Properties predicted by machine learning for possibly hypothetical materials

| crystal | symmetry | case | functional | remark | result |
|---|---|---|---|---|---|
| SrHfO3/PbZr0.25Ti0.75O3 on SrZrO3(001) | - | - | an ML model of a dielectric-dependent hybrid+SOC | this method failed a lab check | hole barrier from the first layer into the second -1.4 eV |
| Cu(111)–CaMoO₄(112) (scheelite structure) interface | - | - | ML-r²SCAN+rVV10 with HSE06 band edges | - | electron barrier 0.7 eV |
| β-Ga₁.₅In₀.₅O₃/β-In₀.₅Al₀.₅GaO₃ heterojunction, (2̄01) orientation, at the in-plane lattice constant of β-Al₀.₇₅Ga₁.₂₅O₃ | - | - | an ML model of a dielectric-dependent hybrid+SOC | this method failed a lab check | hole barrier from the first layer into the second -0.1 eV |
| Y3ScGa4O12 | Ia-3 | - | ML-r²SCAN | - | static dielectric constant 16 |
| HfNbZn9Ni2O12 | Fm-3m | - | ML-PBEsol | - | shear modulus 46 GPa |
| 1L-GaSe/ZrSiS interface | - | - | ML-r²SCAN+rVV10 | - | unrelaxed work of separation 0.3 J/m² |
| SnBeMg₁₁Si₁₁P₂₄(221̄) surface | P1 | - | ML-r²SCAN | - | surface energy 0.9 J/m2 |
| Co2Mg | I4/mcm | Co migration by the vacancy mechanism, path: the easiest | ML-r²SCAN on a learned potential's paths | - | migration barrier 0.8 eV |
| Sc₂NbTiHfN(101̄0) surface | P6₃mc | - | ML-r²SCAN | - | surface energy 1.7 J/m2 |
| PtZrB₂(001) surface | Amm2 | - | ML-BEEF-vdW, on RPBE's structures | - | adsorption energy of H by BEEF-vdW -0.5 eV |
| GaP₀.₆₈₇₅As₀.₃₁₂₅/MgS heterojunction, (001) orientation, at the in-plane lattice constant of In₀.₇₅Ga₀.₂₅P | - | - | ML-HSE06+SOC | this method failed a lab check | electron barrier from the first layer into the second 0.5 eV |
| ZrAg₂SrS₄ | I222 | - | ML-r²SCAN | - | formation energy -1.3 eV/atom |
| AlGe₂ | I4₁/amd | - | ML-r²SCAN | - | shear modulus 25 GPa |
| TaPd2 on Si(110), with segregated In | - | - | ML-r²SCAN | - | interface energy 0.2 J/m² |
| a-Mg-K-B-O (cation ratio Mg:K:B = 65:23:12) | - | - | ML-r²SCAN+rVV10 | a learned potential made the glass | Young's modulus 70 GPa |
| Mo₃RuLiO₈ | P3m1 | N(O) | ML-HSE06 | further charges may be stable | transition level above valence band (0/-1) 0.8 eV |
| BeZnCdSe₃ | C222₁ | - | ML-r²SCAN+rVV10 | - | mean electron effective mass 0.17 m_e |
| Ti4RhIr | C2/m | - | ML-r²SCAN | - | phonon-limited resistivity at 300 K 13 μΩ cm |
| Bi4I6O19 | I23 | (110) surface | an ML model of the study of adsorption in HSE06+D4 (starting from r²SCAN's structures) | - | adsorption energy of NH3 by HSE06+D4 -1.2 eV |
| Sc₂S₂IBr | Pmm2 | - | ML-HSE06 | - | predicted band gap 2.7 eV |
| Zn0.9375Mg0.0625S0.25Te0.75/In0.5Ga0.5As on GaP(001) | - | - | ML-HSE06+SOC | this method failed a lab check | hole barrier from the first layer into the second -0.1 eV |
| Sn₃NiAl₃La₁₂ | C2/m | - | ML-r²SCAN | - | bulk modulus 42 GPa |
| ThGaPb2S5 | I-42d | Al on Pb's site | ML-r²SCAN+rVV10 with HSE06 band edges | further charges may be stable | transition level above valence band (0/-1) 1.6 eV |
| Au₁₄FeNb₇ | R3̄ | - | ML-PBEsol | - | phonon-limited resistivity at 300 K 79 μΩ cm |
| GePd₂F₈ | C2/m | - | ML-r²SCAN and HSE06 | - | electronic permittivity 2.7 |
| Mn₂C(011̄1) surface | P3̄m1 | - | ML-RPBE | - | adsorption energy of H by RPBE -0.5 eV |
| Zn₂ZrO₄ | Fdd2 | - | ML-r²SCAN+U | - | hole mass 3.0 m_e |
| MgCoS₂ | I4̄2d | - | ML-r²SCAN | - | shear modulus 24 GPa |
| SrCuCrS3 | Cmcm | - | ML-r²SCAN | - | static dielectric constant 18 |
| Ru₃Ti₃AsGe₂(202̄1) surface | P6̄ | - | ML-r²SCAN+rVV10 | - | surface energy 2.1 J/m2 |
| TaZr₂Ac₂SbO₁₂ | P2 | - | ML-PBE0 | without LO-TO splitting | highest zone-center phonon frequency 780 cm-1 |
| Co₂MnP₄Se₈ | P42₁2 | Se diffusing interstitially, ion charge: 1, path: the easiest | ML-r²SCAN on a learned potential's paths | - | migration barrier 0.5 eV |